{"formula": "IrV₇ (114)", "sg": "I4/mmm, no. 139", "xc": "ML-DFT (r2SCAN)", "workfunction [eV]": 4.67}
{"formula": "amorphous Sb₀.₃₉P₀.₀₉Te₀.₅₂", "xc": "ML-DFT (r2SCAN)", "remark": "a learned potential made the glass", "static relative permittivity εr": 41.8}
{"formula": "AlGa7N8", "sg": "Cmc21", "case": "neutral Al vacancy, Al-rich", "xc": "ML-r²SCAN+rVV10", "E_f [eV]": 9.51}
{"formula": "Tl₅H₁₅C₃₂N₈Cl₄O₈", "sg": "P2₁, no. 4", "xc": "ML-DFT (r2SCAN)", "shear modulus G [GPa]": 5.5}
{"formula": "Ca₂Hg₃Pt₇Sr₃", "sg": "P3, no. 143", "xc": "ML-DFT (r2SCAN)", "ħω_p [eV]": 2.72}
{"formula": "Y6BiO12", "sg": "R-3", "case": "neutral Bi vacancy, Bi-rich", "xc": "ML-r²SCAN+U", "E_f [eV]": 7.51}
{"formula": "Ir in Al at 500 K", "xc": "ML-DFT (r2SCAN)", "grain boundary segregation free energy [eV]": -0.63}
{"formula": "amorphous Fe₀.₇₁Si₀.₁₇P₀.₁₂", "xc": "ML-DFT (r2SCAN)", "remark": "a learned potential made the glass", "mass density [g/cm^3]": 6.81}
{"formula": "C₄TiZr₃", "sg": "R3̄m, no. 166", "xc": "ML-DFT (r2SCAN)", "predicted electronic band gap [eV]": 0.00}
{"formula": "KS₂Y", "sg": "R3̄m, no. 166", "case": "hafnium dopant on an yttrium site", "xc": "ML-r²SCAN+rVV10 with HSE06 band edges", "remark": "further charges may be stable", "donor level (+/0) above Ev [eV]": 2.89}
{"formula": "amorphous Co80Bi13Mg7 oxide", "xc": "ML-DFT (r2SCAN)", "remark": "a learned potential made the glass", "static relative permittivity εr": 15.4}
{"formula": "AuSb₂Y₆ (101̄1)", "sg": "P6̄2m, no. 189", "xc": "ML-r²SCAN+rVV10", "surface energy γ [J/m^2]": 1.21}